# Values estimated by a neural network for known or invented materials (not calculations)

Compound & Space group & Case & Functional & Remark & Ionization energy [eV] \\
\hline
(010)-oriented Ti$_{2}$Si$_{2}$O$_{7}$ surface & C2/m & - & ML-r2SCAN+U & - & 4.6 \\
(010)-oriented CsRbV$_{2}$N$_{4}$ surface & P$\bar{1}$ & - & ML-r2SCAN meta-GGA & - & 2.4 \\
(100)-oriented MgCd$_{2}$Se$_{2}$O surface & Cmc2$_{1}$ & - & ML-r2SCAN+rVV10 & - & 6.2 \\
Ba3CuPtO6 & C2/c & (22-1) surface & ML-r2SCAN meta-GGA & - & 3.2 \\
tetragonal Zn$_{4}$KP$_{3}$(001) slab & P4/mmm & - & ML-r2SCAN+rVV10 & - & 1.8 \\
Ag2ZnAl2S5 & Cm & (010) surface & ML-r2SCAN+rVV10 & - & 6.0 \\
(111)-oriented Si(SO$_{3}$)$_{2}$ surface & Pa$\bar{3}$ & - & ML-r2SCAN+rVV10 & - & 7.8 \\
(100)-oriented RbCuCS$_{4}$ surface & P4$_{2}$/mnm & - & ML-r2SCAN meta-GGA & - & 5.0 \\
orthorhombic TbRb$_{2}$Cl$_{5}$(011) slab & Pnma & - & ML-r2SCAN meta-GGA & 4f levels left out & 6.7 \\
(11$\bar{1}$)-oriented Tl$_{4}$V$_{2}$Pb$_{3}$O$_{15}$ surface & P2 & - & ML-r2SCAN+rVV10 & - & 6.4 \\
(102)-oriented CdMgS$_{2}$ surface & I$\bar{4}$2d & - & ML-r2SCAN meta-GGA & - & 6.5 \\
(10$\bar{1}$)-oriented Y$_{3}$BiO$_{7}$ surface & P$\bar{1}$ & - & ML-r2SCAN+rVV10 & - & 6.1 \\
LiAlW2Si3N8 & P2/c & (22-1) surface & ML-r2SCAN meta-GGA & - & 4.5 \\
S3O2 & Pbca & (100) surface & ML-r2SCAN+rVV10 & - & 6.6 \\
(121)-oriented orthorhombic calcium metaplumbate surface & - & - & ML-r2SCAN meta-GGA & - & 6.5 \\
(011)-oriented Mg$_{3}$CdGa$_{4}$Te$_{4}$Se$_{6}$ surface & P$\bar{1}$ & - & ML-r2SCAN+rVV10 & - & 5.8 \\
Y2Mn2Te5 & P-4m2 & (101) surface & ML-r2SCAN+rVV10 & - & 5.1 \\
Rb4U3O10 & Cmmm & (111) surface & ML-r2SCAN meta-GGA & - & 2.7 \\
(001)-oriented Sr$_{3}$WN$_{4}$ surface & Pbca & - & ML-r2SCAN meta-GGA & - & 2.7 \\
P2O5 & C2/c & (10-1) surface & ML-DFT (PBEsol) & - & 8.4 \\
(10$\bar{1}$0)-oriented Ca$_{3}$Te$_{2}$O surface & P6$_{3}$/mmc & - & ML-r2SCAN+rVV10 & - & 5.0 \\
CaZnO2 & P4/mmm & (001) surface & ML-r2SCAN meta-GGA & - & 3.9 \\
(100)-oriented Fe$_{4}$TeSe$_{3}$ surface & Amm2 & - & ML-r2SCAN+rVV10 & - & 5.1 \\
(001)-oriented Ca$_{3}$Ge$_{2}$O$_{7}$ surface & I4/mmm & - & ML-r2SCAN+rVV10 & - & 4.6 \\